Estimates, from a fitted model

Each compound, then its ML-estimated bandgap [electron-volts]
CrHI, 1.96
Ba3F3BiSe3, 1.58
Na4HgHf2S6, 2.39
holmium iron bismuth oxide (HoFe2BiO6), 1.83
MgO0.83S0.17, 6.15
sodium cadmium chloride (NaCdCl3), 5.11
MgLi2SiS4, 4.24
P2NiS5, 1.76
Cd3As1.5P0.5, 0.15
strontium lead oxide (Sr0.2Pb0.8O), 2.59
neodymium europium bismuth sulfide (Nd2EuBi0.12S3.88), 1.55
gadolinium scandium sulfide (Gd3.67Sc0.33S6), 2.23
ZnCuP2H5C2O6, 3.28
Ba2CdSi0.03P1.97, 1.35
magnesium gallium oxide (Mg0.1Ga1.9O3), 5.08
Mg2Ge0.08Si0.92, 0.81
strontium aluminum bromide (Sr3AlBr9), 5.62
Bi1.84Sb0.16Te3, 0.17
Zn2GeTe4, 0.87
WIn2SO5, 2.60
ZrCaGe2O7, 5.41
Ca8Ga10B12O41, 5.41
PrS2Se, 1.56
lanthanum zinc sulfide (La2ZnS4), 2.74
Ba8Ge4O15, 5.04
Te0.03Se0.97, 1.77
Ga2SiS, 1.84
CdCu1.5Ag0.5SnS4, 1.38
K2TiGeO5 (P21/c), 4.06
chromium gallium nickel oxide (CrGaNiO4), 3.11
lithium magnesium aluminum sulfide (LiMg2AlS4), 4.73
Bi1.2Sb0.8SmO4Cl, 2.20